Estimates, from a fitted model

Table. ML-estimated formation enthalpy [eV/atom].
Ba3SiH4O7, -2.45
PdCl4, -0.41
LiOF, -1.83
Ba2ScGaO5, -3.13
MgLi2Cl2O, -2.39
CsO3, -0.68
ErPt4, -0.73
BaMnF6, -3.25
Tl(CuAl)2, -0.10
RbAg2IF2, -1.43
Cr2Sb2O11, -1.50
In3Ru2, -0.11
VCr2, -0.01
CeOF, -4.15
MgGe7, -0.02
Si3C5, -0.21